{"formula": "B1 Ba1 Fe1 H2 O10 P2", "sg": "C2/c", "xc": "ML-r2SCAN+U shifted to the HSE06 gap", "static refractive index n(0)": 1.70}
{"formula": "Ba2 Hf6 O16 Th1", "sg": "R-3", "xc": "ML-r2SCAN shifted to the HSE06 gap", "static refractive index n(0)": 2.00}
{"formula": "H6 Mg1 Mn5 N1 O4", "sg": "P1", "xc": "ML-r2SCAN+rVV10 shifted to the HSE06 gap", "static refractive index n(0)": 2.21}
{"formula": "Cl8 Mg2 Sr1 Zn1", "sg": "Cmmm", "xc": "ML-r2SCAN shifted to the HSE06 gap", "static refractive index n(0)": 1.72}
{"formula": "Al1 Bi4 O12 V3", "sg": "I4/mmm", "xc": "ML-r2SCAN+U shifted to the HSE06 gap", "static refractive index n(0)": 2.45}
{"formula": "Cd1 K1 La1 O8 Ta2", "sg": "P4122", "xc": "ML-r2SCAN shifted to the HSE06 gap", "static refractive index n(0)": 2.05}
{"formula": "Ag1 La1 Se2", "sg": "I41md", "xc": "ML-r2SCAN shifted to the HSE06 gap", "static refractive index n(0)": 2.78}
{"formula": "Pb2EuCl6", "sg": "R-3m", "xc": "ML-r2SCAN+rVV10 shifted to the HSE06 gap", "static refractive index n(0)": 1.90}
{"formula": "Ba2 O6 Pb1 Zr1", "sg": "R-3", "xc": "ML-r2SCAN shifted to the HSE06 gap", "static refractive index n(0)": 2.08}
{"formula": "Br6 F1 Fe1 Na4", "sg": "F-43m", "xc": "ML-r2SCAN+U+rVV10 shifted to the HSE06 gap", "static refractive index n(0)": 1.73}
{"formula": "Ag3 As1 Br2 F6", "sg": "C2/m", "xc": "ML-r2SCAN shifted to the HSE06 gap", "static refractive index n(0)": 1.78}
{"formula": "Cr2 Fe2 Li5 Mg1 O12", "sg": "Pmn21", "xc": "ML-r2SCAN+U shifted to the HSE06 gap", "static refractive index n(0)": 2.05}